# Values estimated by a neural network for known or invented materials

| Formula | Theory | Remark | Result |
|---|---|---|---|
| amorphous AlHoO3/1L WSe2 stack | ML-r2SCAN with hybrid band edges | a learned potential made the glass; this method failed a lab check; 4f levels left out | conduction band offset (CBO, AlHoO3 minus WSe2) 2.24 eV |
| amorphous TiO2/GaSb stack | ML-r2SCAN with hybrid band edges | a learned potential made the glass; this method failed a lab check | conduction band offset (CBO, TiO2 minus GaSb) 0.72 eV |
| amorphous BeO/1L MoTe2 stack | ML-r2SCAN with hybrid band edges | a learned potential made the glass; this method failed a lab check | conduction band offset (CBO, BeO minus MoTe2) 3.49 eV |
| amorphous La0.6P0.4O1.9/1L WS2 stack | ML-r2SCAN with hybrid band edges | a learned potential made the glass; this method failed a lab check | conduction band offset (CBO, La0.6P0.4O1.9 minus WS2) 3.37 eV |
| amorphous Y0.6Dy0.4O1.5 on GaN | ML-r2SCAN with hybrid band edges | a learned potential made the glass; this method failed a lab check; 4f levels left out | conduction band offset (CBO, Y0.6Dy0.4O1.5 minus GaN) 1.30 eV |
| amorphous Hf0.8Y0.2O1.9/GaN stack | ML-r2SCAN with hybrid band edges | a learned potential made the glass; this method failed a lab check | conduction band offset (CBO, Hf0.8Y0.2O1.9 minus GaN) 1.81 eV |
| amorphous B1O0.6N0.6 on 4H-SiC | ML-r2SCAN with hybrid band edges | a learned potential made the glass; this method failed a lab check | conduction band offset (CBO, B1O0.6N0.6 minus 4H-SiC) 3.07 eV |
| amorphous P0.9Ta0.1O2.5 on GaN | ML-r2SCAN with hybrid band edges | a learned potential made the glass; this method failed a lab check | conduction band offset (CBO, P0.9Ta0.1O2.5 minus GaN) 4.31 eV |